Surrogate-model predictions

Task: estimate the estimated HSE06 result for a complex of the Fe_Al substitutional defect and Zn substituting for Al at nearest-neighbour separation in α-Al2O3 (remark: shallow levels aren't counted).
Answer: position of the +2/+1 level above the VBM 0.2 eV

Task: estimate the surrogate HSE06 result for a carbon atom occupying a hafnium site next to lutetium substituting for hafnium in monoclinic HfO2 (remark: shallow levels aren't counted).
Answer: E(-1/-3) − E_VBM 4.43 eV

Task: estimate the ML-predicted HSE06 result for Mn on Ga's site next to P on Ga's site in wurtzite GaN (remark: shallow levels aren't counted).
Answer: transition level above valence band (+2/+1) 0.74 eV

Q: What does ML-estimated HSE06 give for a nearest-neighbor pair of a Cr interstitial and a Nb atom occupying a B site in hexagonal BN (remark: shallow levels aren't counted)?
A: The -1/-2 level, VBM-referenced is 5.54 eV.

Task: estimate the surrogate HSE06 result for an O interstitial beside a Cu_i interstitial in monoclinic ZrO2 (remark: shallow levels aren't counted).
Answer: transition level above valence band (+3/+2) 0.68 eV

Task: estimate the ML-HSE06 result for Cl on O's site next to interstitial F in beta-Ga2O3 (C2/m) (remark: shallow levels aren't counted).
Answer: energy of the +1/0 transition above the valence band top 0.78 eV

Q: What does estimated HSE06 give for a nearest-neighbor pair of a potassium atom at an interstitial site and a vacancy on the silicon site in 4H-SiC (remark: shallow levels aren't counted)?
A: The energy of the -2/-3 transition above the valence band top is 2.58 eV.

Task: estimate the ML-estimated HSE06 result for K on Al's site next to interstitial N in wurtzite AlN (remark: shallow levels aren't counted).
Answer: +3/+2 ionization level above the VBM 0.27 eV